Read every value below as a machine-learned estimate of what the stated method would give, not as a calculation or measurement. Some random noise has been added.

System: interstitial zirconium at the junction of Gd5Si3 and Ge(111) (remark: an idealized interface); functional: surrogate r2SCAN meta-GGA; segregation energy: -3.9 eV.
For a system consisting of the Se_Ge–Cu_i center in Ge, the surrogate HSE06 hybrid DFT binding energy of the complex (positive = bound) for neutral defects is 0.7 eV.
Next is an extra manganese atom between lattice sites at the TaB2/SiGe(110) interface (remark: an idealized interface), where surrogate r2SCAN meta-GGA puts the segregation energy (best interface site versus semiconductor bulk, negative values favour pile-up) at -2.3 eV.
Evaluating the pair binding energy for neutral pair from neutral constituents (isolated defects minus complex) for the Li–Cu complex (Li_Si–Cu_i) in Si with surrogate HSE06 hybrid DFT gives 3.55 eV.
For an extra cobalt atom between lattice sites at the interface of SiGe(001) with an overlayer of CoSi (FeSi type) (remark: an idealized interface), we find the surrogate r2SCAN meta-GGA energy of segregation (dopant at the optimal interface site minus dopant in the semiconductor) to be about -2.7 eV.
Surrogate r2SCAN meta-GGA interfacial dopant segregation energy for aluminum at a site normally held by Si at the interface of ReSi on Si(111) (remark: an idealized interface): -1.4 eV.
For reference, the surrogate r2SCAN meta-GGA segregation energy (energy change on moving the dopant from inside the semiconductor to its most stable interface site) for substitutional tellurium on the Si site sitting between the ScNi2Ga (relaxed from COD 1523490) film and the Si(110) surface (remark: an idealized interface) is about -2.2 eV.
Within the surrogate HSE06 hybrid DFT approximation, the neutral-interstitial binding energy for a dopant-vacancy complex of composition Bi4V in diamond cubic Si after capturing an interstitial niobium atom takes the value about 0.6 eV.
In the surrogate HSE06 hybrid DFT description of a defect pair of an Au interstitial and a substitutional Ba impurity at the Zr site in monoclinic zirconia (P2_1/c, monoclinic), the association energy (neutral defects, > 0 is attractive) is 2.33 eV.
We consider Tl(0001) deposited over 2.1e14 atoms/cm² of aluminum on MoSi2(101) (remark: this method has passed no lab check, and failed one on pairs that react), for which the surrogate r2SCAN+rVV10 separation energy per unit area (after relaxation, impurity kept on the side that minimizes the energy) is 1.3 J m-2.
